Compound & Space group & Case & Theory & Result \\
\hline
Sc2Rh & I4/mcm, No. 140 & (110) surface plane & ML-r2SCAN & work function 3.04 eV \\
Li2CuGeS4 & I-42m, No. 121 & neutral V(Cu) center, Cu-rich limit & ML-r2SCAN & formation enthalpy 2.04 eV \\